Properties predicted by machine learning for real and hypothetical materials (not first-principles results):

ML-r2SCAN and r2SCAN+rVV10 gives In5 Li1 Te8 in C2/c an electronic part of the relative permittivity (ε<sub>el</sub>) of 8.9. ML-r²SCAN gives Na1 Se2 Y1 in C2/c a r2SCAN-calculated ε<sub>inf</sub> of 5.48. ML-r²SCAN predicts that MnGaIO6 in C2/c has an electronic part of the relative permittivity (ε<sub>el</sub>) of 4.53. ML-r²SCAN predicts that Sn1 Sr3 Te4 in R-3m has a r2SCAN-calculated ε<sub>inf</sub> of 7.57. ML-r²SCAN gives Be1 Se2 in Pm-3m an electronic part of the relative permittivity (ε<sub>el</sub>) of 8.8. ML-HSE predicts that Gd3 O4 Te2 Y1 in P2<sub>1</sub> has an electronic part of the relative permittivity (ε<sub>el</sub>) of 5.85. ML-HSE predicts that B8 Cu1 Mg1 O20 Y4 in P1 has an electronic part of the relative permittivity (ε<sub>el</sub>) of 3.15. ML-r2SCANh gives Mn1 Na3 S6 Ti2 in P-1 an electronic part of the relative permittivity (ε<sub>el</sub>) of 7.01. ML-r2SCAN and HSE06 predicts that F1 Ni1 O3 Ta1 in P-1 has an electronic part of the relative permittivity (ε<sub>el</sub>) of 3.71. ML-r²SCAN predicts that Ge1 In1 Se3 in R-3 has a r2SCAN-calculated ε<sub>inf</sub> of 8.2. ML-HSE predicts that Ba1 C2 N2 O2 in C2/c has an electronic part of the relative permittivity (ε<sub>el</sub>) of 2.90. ML-HSE predicts that Ga2 Mg1 Se6 Zr1 in Ibca has an electronic part of the relative permittivity (ε<sub>el</sub>) of 7.46. ML-HSE predicts that Ca1 O20 P4 V4 in I222 has an electronic part of the relative permittivity (ε<sub>el</sub>) of 3.60. ML-r²SCAN gives In2 P4 S14 Sr1 in P-1 an electronic part of the relative permittivity (ε<sub>el</sub>) of 5.02. ML-HSE predicts that Al1 Cs1 O4 Si1 in P6<sub>3</sub> has an electronic part of the relative permittivity (ε<sub>el</sub>) of 2.47. ML-r2SCAN and r2SCAN+rVV10 predicts that hexagonal CsCdBr<sub>3</sub> has an electronic part of the relative permittivity (ε<sub>el</sub>) of 3.33.